# Neural-network predictions for materials that may not exist (not first-principles results)

Formula & Symmetry & Theory & Remark & Estimated ∂E_g/∂(ln V) [eV] \\
\hline
Y2Er4S9 & P-3c1 & ML-r²SCAN+rVV10 & 4f levels left out & 1.35 \\
Bi2CrO6 & I-42m & ML-DFT-r2SCAN & - & 3.73 \\
Sr2Co(ScO3)2 & C2/m & ML-r²SCAN+U & - & 1.88 \\
Na2Ti6O13 & C2/m & ML-DFT-r2SCAN & - & -1.78 \\
C9H8N2O7 & Fdd2 & ML-r²SCAN+rVV10 & - & 1.02 \\
Ra3Sb4O & P21/c & ML-r²SCAN+rVV10 & - & 0.48 \\
LiSmGeO4 & Pnma & ML-DFT-r2SCAN & 4f levels left out & -2.82 \\
BiLuO3 & Pna21 & ML-DFT-r2SCAN & - & 1.72 \\
ordered Rb0.5Li0.5F & Cmcm & ML-r²SCAN+rVV10 & - & -5.52 \\
CrO3 & C2/m & ML-r²SCAN+rVV10 & - & 0.72 \\
Mn2Cr3In5Ge10O30 & I-4m2 & ML-r²SCAN+U & - & -0.91 \\
CaSiF6 & Fm-3m & ML-DFT-r2SCAN & - & -5.49 \\
Ba4Zr2PdPbO12 & P21/c & ML-DFT-r2SCAN & - & -5.05 \\
C7H6Se5 & P-1 & ML-r²SCAN+rVV10 & - & 0.78 \\
MgInON & Pca21 & ML-DFT-r2SCAN & - & -2.84 \\
Gd2CrO6 & I-42m & ML-DFT-r2SCAN & - & 0.81 \\